Every entry in this file is a machine-learned estimate of what the listed functional would return, not a calculated or measured result. Some random noise has been added.

System: diamond-cubic Ge (Fd-3m) containing the Al interstitial attached to a vacancy decorated with four As on adjacent substitutional sites; functional: ML-HSE06 hybrid DFT; neutral-interstitial binding energy: 3.7 eV.
Going by ML-HSE06 hybrid DFT, the binding energy (positive if they attract) (between neutral defects) for Co on Ge's site next to Ta on Ge's site in diamond-cubic Ge (Fd-3m) should be 2.0 eV.
If you need the minimum segregation energy (interface minus semiconductor interior, at the most favourable site) for an interstitial N atom in the interfacial region of Pd/SiGe(100) (remark: an idealized interface), ML-r2SCAN meta-GGA gives -1.4 eV.
The value we adopt for the ML-HSE06 hybrid DFT E$_{bind}$ for neutral defects (isolated defects minus complex) of a substitutional boron atom next to a substitutional molybdenum atom (BSi–MoSi) in diamond cubic Si (Fd$\bar{3}$m) is about 0.78 eV.
The ML-HSE06 hybrid DFT functional places the complex binding energy (neutral defects, isolated defects minus complex) for a Nb_i-Sc_i pair in zinc-blende SiGe (No. 216, long-range-ordered alloy) at 1.3 eV.
When In at a site normally held by Si at an interface site in the Tm/SiGe(100) stack (remark: an idealized interface) is treated with ML-r2SCAN meta-GGA, the best-site segregation energy (interface minus semiconductor interior) is -1.1 eV.
